Surrogate-model predictions

hexagonal WSe₂ (0001) covered by trigonal BaZnO₂ (0001)
functional: ML-predicted r2SCAN+rVV10
work of separation: 0.44 J/m²

Li (110) on a KMgF₃ (110) (cubic perovskite structure) substrate
functional: ML-predicted r2SCAN+rVV10
remark: this method failed a lab check: a work of adhesion's change between two substrates
work of separation: 0.73 J/m²

tetragonal TiSb₂ (101) covered by tetragonal Ta₄N₅ (100)
functional: ML-predicted r2SCAN+rVV10
work of separation: 1.98 J/m²

hexagonal MoN (112̄0) covered by orthorhombic BaAg₂ (011)
functional: ML-predicted r2SCAN+rVV10
work of separation: 1.68 J/m²

I41/amd MoB(001) on Pm-3m FeRh(100)
functional: ML-predicted r2SCAN+rVV10
work of separation: 5.24 J/m²

tetragonal CuMnAs (100) covered by α-Ti₃SiC₂ (101̄2)
functional: ML-predicted r2SCAN+rVV10
work of separation: 2.45 J/m²

hexagonal YGa₂ (101̄1) covered by hexagonal Zr₅Al₃C (101̄0)
functional: ML-predicted r2SCAN+rVV10
work of separation: 2.39 J/m²

orthorhombic FeP₂ (101) covered by cubic PbS (100)
functional: ML-predicted r2SCAN+rVV10
work of separation: 0.92 J/m²

zinc-blende ZnTe (110) covered by hexagonal La₁₀Si₈O₃ (101̄0)
functional: ML-predicted r2SCAN+rVV10
remark: this method failed a lab check: work of separation
work of separation: 0.91 J/m²

olivine-type BeAl₂O₄ (100) covered by orthorhombic Cu₃Sn (021)
functional: ML-predicted r2SCAN+rVV10
remark: this method failed a lab check: work of separation
work of separation: 1.43 J/m²

hexagonal Zn (0001) covered by fcc Ag (100)
functional: ML-predicted r2SCAN+rVV10
work of separation: 1.74 J/m²

orthorhombic V₃B₄ (110) covered by hexagonal MoC (101̄0)
functional: ML-predicted r2SCAN+rVV10
work of separation: 4.69 J/m²

body-centered tetragonal In (101) covered by MAX-phase V₂GaC (0001)
functional: ML-predicted r2SCAN+rVV10
work of separation: 2.99 J/m²

tetragonal AlInP₂ (100) [zincblende (110)] covered by β-Mg₂V₂O₇ (001)
functional: ML-predicted r2SCAN+rVV10
work of separation: 0.93 J/m²

La (001) on a CaSnO₃ (001) (orthorhombic perovskite structure) substrate
functional: ML-predicted r2SCAN+rVV10
remark: this method failed a lab check: a work of adhesion's change between two substrates
work of separation: 3.19 J/m²

Fd-3m Bi2Ir2O7(111) on P63mc CdSe(10-10)
functional: ML-predicted r2SCAN+rVV10
remark: this method failed a lab check: work of separation
work of separation: 0.79 J/m²